A fitted model's guesses for real and hypothetical materials.

[ML-r²SCAN+rVV10] zirconium carbide (100)/1L bismuth selenide: unrelaxed separation energy per unit area = 0.6 J m⁻²
[ML-HSE06 with spin–orbit coupling] In₀.₂₅Al₀.₇₅P/GaAs₀.₃₁₂₅Sb₀.₆₈₇₅ heterostructure, pseudomorphic on InP(001) (remark: this method failed a lab check): VBO (In₀.₂₅Al₀.₇₅P − GaAs₀.₃₁₂₅Sb₀.₆₈₇₅) = -1.2 eV
[ML-RPBE] rhombohedral Cr₂FeNi₃Ge₂ [#155], (101̄1) facet: H adsorption energy (RPBE) = -0.6 eV
[an ML model of a learned potential] As–Te–Se–S glass (12 at.% As, 14 at.% Te, 27 at.% Se and 47 at.% S): mass density (ρ) = 3.6 g/cm^3
[ML-r²SCAN+rVV10] amorphous Si87Co13 oxide (remark: a learned potential made the glass): formation energy per atom = -2.9 eV atom⁻¹
[ML-r²SCAN with HSE06 band edges] triclinic Ca₂TiSnSi₂O₁₀ [#2], Al on the Si site, in the growth that favours it most (remark: further charges may be stable): formation energy ΔE_f with the Fermi level at the center of the bandgap = 0.8 eV
[ML-r2SCAN] triclinic NdTl₂O₄I [#2]: rigidity modulus = 17 GPa
[ML-r²SCAN+rVV10] calcium sulfide (100) deposited on silver arsenide (0001) (P6₃/mmc) (remark: this method failed a lab check): work of separation W_sep = 0.8 J m⁻²
[ML-r2SCAN] cubic Be₄N₃ [#221]: enthalpy of formation = -0.8 eV atom⁻¹
[ML-r²SCAN+rVV10] amorphous Ag75Ti25 oxide (remark: a learned potential made the glass): tensile modulus = 66 GPa
[ML-r2SCAN] NbCr2 on ZnTe(001): areal energy density of the interface = 1.0 J m⁻²
[ML-r2SCAN] tetragonal Na₄ThGe₂ [#136]: enthalpy of formation = -0.3 eV atom⁻¹